PrGaGe2O7 (space group P2_1/c, #14) | ML-r2SCAN | mean sound speed 3.62 km/s
LuIr2B2C (space group I4/mmm, #139) | ML-r2SCAN | mean sound speed 2.55 km/s
Y3Rh2Si4 (space group R-3) | ML-r2SCAN | mean sound speed 3.55 km/s
Sr2P3 (space group Imm2, #44) | ML-r2SCAN | mean sound speed 3.20 km/s
Tm5O5N (space group C2/m, #12) | ML-r2SCAN | mean sound speed 3.44 km/s
Sc4In4MoW3O24 (space group C2/c, #15) | ML-r2SCAN | mean sound speed 3.89 km/s
Y3BiSb2 (space group Immm, #71) | ML-r2SCAN | mean sound speed 2.70 km/s
Sr4HfNb6C2O24 (space group Fd-3, #203) | ML-r2SCAN | mean sound speed 3.60 km/s
CaSnTlO4 (space group P-1, #2) | ML-r2SCAN | mean sound speed 2.90 km/s
YIn6Fe (space group P4/mmm, #123) | ML-r2SCAN | mean sound speed 2.01 km/s
WBe22 (space group Fd-3m, #227) | ML-r2SCAN | mean sound speed 7.23 km/s
BaAuZn4 (space group P2_1/m, #11) | ML-r2SCAN | mean sound speed 1.55 km/s
Ta15Mn (space group Pm-3m, #221) | ML-r2SCAN | mean sound speed 2.19 km/s
Ti3Cu4P2 (space group P-62m, #189) | ML-r2SCAN | mean sound speed 4.15 km/s
CrTa2O5N (space group Pmn2_1, #31) | ML-r2SCAN+U | mean sound speed 4.13 km/s
Y5Sc4Pt4 (space group I4/m, #87) | ML-r2SCAN | mean sound speed 1.85 km/s
Ti7MnAl24 (space group P4/mmm) | ML-r2SCAN | mean sound speed 5.69 km/s
Y2Au2Cu (space group I4/mmm, #139) | ML-r2SCAN | mean sound speed 1.91 km/s
YLa2Au3 (space group Cmmm, #65) | ML-r2SCAN | mean sound speed 1.68 km/s
MnRe3Ge4 (space group P4_2/n, #86) | ML-r2SCAN | mean sound speed 2.91 km/s
YZrIr4 (space group F-43m) | ML-r2SCAN | mean sound speed 2.99 km/s
Ba2NiTiO6 (space group P2_1/m, #11) | ML-r2SCAN+U | mean sound speed 3.20 km/s
Ca4La3In2Ni4Ge6 (space group P-6m2) | ML-r2SCAN | mean sound speed 2.69 km/s
Y4Al6O15 (space group C2/c, #15) | ML-r2SCAN | mean sound speed 4.52 km/s